Surrogate-model predictions

tetragonal CuMnAs(100)/hexagonal Sr(101̄0) junction by surrogate r2SCAN+rVV10 => work per unit area to separate the interface into two free surfaces 1.63 J/m2
hexagonal Ta₄AlC₃(0001)/hexagonal Hf₅Ge₃(101̄1) junction by surrogate r2SCAN+rVV10 => work per unit area to separate the interface into two free surfaces 3.76 J/m2
Re(0001) on WO2(111) (tugarinovite structure) by surrogate r2SCAN+rVV10 (remark: this method has passed no lab check, and failed one on pairs that react) => reversible work per unit area to separate the interface into two free surfaces 2.82 J/m2
hexagonal Ti₅Si₃(101̄0)/cubic HfO₂(110) junction by surrogate r2SCAN+rVV10 (remark: this method failed a lab check: work of separation) => work per unit area to separate the interface into two free surfaces 2.92 J/m2
Cu(001) on TaN-ended Ta2N(10−11) (ε-Fe2N structure) by surrogate r2SCAN+rVV10 (remark: this method has passed no lab check, and failed one on pairs that react) => reversible work per unit area to separate the interface into two free surfaces 2.67 J/m2
hexagonal Mg(101̄0)/cubic AlAs(111)A junction by surrogate r2SCAN+rVV10 (remark: this method failed a lab check: work of separation) => work per unit area to separate the interface into two free surfaces 1.02 J/m2
CsCl-type SmRh(110)/α-Ti₂Se(100) junction by surrogate r2SCAN+rVV10 => work per unit area to separate the interface into two free surfaces 2.88 J/m2
cubic Rb₂TeCl₆(111)/hexagonal MoTe₂(0001) junction by surrogate r2SCAN+rVV10 => work per unit area to separate the interface into two free surfaces 0.24 J/m2
F-43m BeS(110) on F-43m Li2AgSb(110) by surrogate r2SCAN+rVV10 => work per unit area to separate the interface into two free surfaces 0.55 J/m2
bcc K(110)/tetragonal W₅Si₃(101) junction by surrogate r2SCAN+rVV10 => work per unit area to separate the interface into two free surfaces 1.14 J/m2
tetragonal Hf₃Te₂(001)/cubic ZrRu(100) junction by surrogate r2SCAN+rVV10 => work per unit area to separate the interface into two free surfaces 1.76 J/m2
Pmc21 AlGaN2(010) [wurtzite (10-10)] on P42/mmc PtS(112) by surrogate r2SCAN+rVV10 => work per unit area to separate the interface into two free surfaces 1.73 J/m2